Surrogate-model predictions

bcc W(100)/C15 PrMg₂(100)
functional: estimated r²SCAN+rVV10
work of separation: 3.5 J/m²

orthorhombic Zr₃AlN(021)/cubic LaPd₃(110)
functional: estimated r²SCAN+rVV10
work of separation: 3.8 J/m²

P63/mmc Er(10-10) on I-4 Ti3Ge(101)
functional: estimated r²SCAN+rVV10
work of separation: 2.9 J/m²

Fm-3m Cu(111) on Cmce Ga(100)
functional: estimated r²SCAN+rVV10
work of separation: 2.6 J/m²